ML-r2SCAN gives Os₂PdSn intermetallic in I4/mmm, no. 139 a spin polarization P at the Fermi energy of -7 %.